Surrogate-model predictions

Within estimated r²SCAN+rVV10, an orthorhombic NiSi(011)/CsCl-type SmRh(100) stack is found to have an interface separation energy of 4.14 J/m². Within estimated r²SCAN+rVV10, a C15 ZrW₂(100)/cubic ZrB₁₂(100) stack is found to have an interface separation energy of 6.13 J/m². an orthorhombic NiSi(001)/orthorhombic Sr₃As₄(010) stack was studied in estimated r²SCAN+rVV10 (remark: this method failed a lab check: work of separation), where its interface separation energy equals 1.28 J/m². Within estimated r²SCAN+rVV10, a tetragonal Hf₅Te₄(110)/tetragonal TaO₂(100) stack is found to have an interface separation energy of 0.91 J/m². Within estimated r²SCAN+rVV10, R-3m PtCoO2(01-12) on F-43m AlAs(110) (remark: this method failed a lab check: work of separation) is found to have an interface separation energy of 1.27 J/m². a hexagonal Ti₅Si₃(0001)/cubic Li₂Se(111) stack was studied in estimated r²SCAN+rVV10 (remark: this method failed a lab check: work of separation), where its interface separation energy equals 1.36 J/m². Cc Cu2GeSe3(010) on Cmc21 HfGeTe4(010) was studied in estimated r²SCAN+rVV10, where its interface separation energy equals 0.34 J/m². I4/mmm TaNi2(110) on Cmcm Nb2B3(111) was studied in estimated r²SCAN+rVV10, where its interface separation energy equals 4.31 J/m². a tetragonal HfO₂(001)/rhombohedral Ge₄As₂Te₇(0001) stack was studied in estimated r²SCAN+rVV10, where its interface separation energy equals 0.35 J/m². Within estimated r²SCAN+rVV10, a cubic V₃Si(110)/AlB2-type YSi₂(10-10) stack is found to have an interface separation energy of 4.85 J/m². Within estimated r²SCAN+rVV10, a tetragonal Mn₂Au(001)/α-V₂C(111) stack is found to have an interface separation energy of 4.03 J/m². a pyrite-type PdSb₂(100)/body-centered tetragonal In(001) stack was studied in estimated r²SCAN+rVV10, where its interface separation energy equals 1.14 J/m². an orthorhombic Fe₃C(010)/cubic NiAl(110) stack was studied in estimated r²SCAN+rVV10, where its interface separation energy equals 3.55 J/m². P42/mnm IrO2(110) on P-1 In4Sn3O12(01-1) was studied in estimated r²SCAN+rVV10 (remark: this method failed a lab check: work of separation), where its interface separation energy equals 2.07 J/m². Within estimated r²SCAN+rVV10, a TiO₂(101) [I4₁/amd]/orthorhombic BiInO₃(010) stack is found to have an interface separation energy of 1.14 J/m². Within estimated r²SCAN+rVV10, a tetragonal MnGa(001)/cubic PbTiO₃(100) stack (remark: this method failed a lab check: work of separation) is found to have an interface separation energy of 2.49 J/m².